Estimated by a model fitted to DFT

formula	space group	case	theory	migration energy [eV]
BAs	F-43m	interstitial Se atoms in charge state 0, zinc-blende	ML-estimated HSE06	1.67